# Approximate values from a learned model for real and hypothetical materials

With ML-DFT (r2SCAN), we obtain for a single Sc ↔ V site swap in rhombohedral V3ScRh8 [R3m, #160] (charge: 0) a formation energy of a close antisite pair of 0.01 eV.
Calculations on the (0 0 1) orthorhombic BaAuP surface [Cmcm, #63] with ML-DFT (r2SCAN) yield an electron work function of 2.86 eV.
With ML-r2SCAN+U, we obtain for cubic Sr2CrNbO6 [Fm-3m, #225] an effective mass (holes) of 2.68 m_e.
Calculations on the V(110)/single-layer InSe junction with ML-r2SCAN+rVV10 with HSE06 band edges (remark: this method failed a lab check) yield an electron Schottky barrier of 0.95 eV.